Machine-learning estimates, not calculations

crystal; theory; remark; work of separation per unit area [J m-2]
YGa2(0001) deposited on hexagonal CdS(11-20); ML-estimated r2SCAN+rVV10; this method failed a lab check: work of separation; 2.3